compound & symmetry & method & elastic constant (C13) [GPa] \\
\hline
Y2MgZr & #123 & ML-r2SCAN & 41 \\
NaSmSe2 & #166 & ML-r²SCAN+rVV10 & 23 \\
SrNi2RuGa4 & R-3 & ML-r2SCAN & 46 \\
Be2PN3 & #36 & ML-r2SCAN & 88 \\
Ca2MnInO5 & #46 & ML-r²SCAN+U & 92 \\
Li2AgO3 & #2 & ML-r2SCAN & 44 \\
Hg2W2O7 & #2 & ML-r2SCAN & 41 \\
ZnSn2As2 & #166 & ML-r²SCAN+rVV10 & 37 \\
BaGa6Ge3C2N2O17 & #167 & ML-r2SCAN & 85 \\
La2Cu2Al & #71 & ML-r2SCAN & 50 \\
C20H44Ca2N4 & P-1 & ML-r²SCAN+rVV10 & 7 \\
MnAu2Zn3 & #65 & ML-r2SCAN & 109 \\